crystal & symmetry & system & theory & result \\
\hline
GaAg$_3$SnTe$_6$S & #156 & - & ML-r2SCAN+rVV10 & least unscreened plasma energy over polarisations 1.14 eV \\
Ca$_4$La$_6$Mg$_{10}$ZnSn$_3$ & #119 & - & ML-r2SCAN & sunlight absorbed by an opaque piece 39.1 % \\
MgCoF4 & I-42m & - & ML-r2SCAN+U & distance to the next conduction band of its spin 0.17 eV \\
SrSnPoO$_6$ & #149 & absolute temperature 300 K & ML-r2SCAN+U & lattice thermal conductivity (c) 3.7 W/(m K) \\
LaWB$_4$ & #55 & - & ML-r2SCAN & estimated least direct gap with spin-orbit coupling 0.32 eV \\
Ni5Ga2In & I4/mmm & - & ML-r2SCAN & interband ε2 (0.75 eV) 40.9 \\
YMg$_2$Pt$_3$ & #65 & - & ML-r2SCAN & transverse sound speed 1.97 km/s \\
VMo$_6$Se$_8$ & #148 & - & ML-r2SCAN & magnetic moment 0.001 μB/atom \\